Estimated by a model fitted to DFT

ML-r2SCAN+rVV10 run on I4/mmm titanium trialuminide (112) on a Pm-3m barium zirconate (100) substrate (remark: this method failed a lab check: work of separation) finished: work of separation = 1.15 J/m²
ML-r2SCAN+rVV10 run on Immm V3B4(001) on a P4_12_12 Ti5Si4(101) substrate finished: work of separation = 4.67 J/m²
ML-r2SCAN+rVV10 run on F-43m zinc sulfide (110) on a C2/m manganese phosphorus trisulfide (001) substrate finished: work of separation = 0.2 J/m²
ML-r2SCAN+rVV10 run on Pnma BaCu2S2(001) on R-3c Al2O3(0001) finished: work of separation = 1.31 J/m²
ML-r2SCAN+rVV10 run on C2/m niobium diarsenide (20-1) on a Pm-3m TmAu(110) substrate finished: work of separation = 2.5 J/m²
ML-r2SCAN+rVV10 run on AgMg(110)/tin dioxide (101) interface (remark: this method failed a lab check: a work of adhesion's change between two substrates) finished: work of separation = 2.56 J/m²
ML-r2SCAN+rVV10 run on Cu3Au(111)/corundum-structured gallium oxide (0001) interface (remark: this method failed a lab check: a work of adhesion's change between two substrates) finished: work of separation = 1.44 J/m²
ML-r2SCAN+rVV10 run on Fm-3m silver(111) on a Pm-3m LuPd(111) substrate finished: work of separation = 2.3 J/m²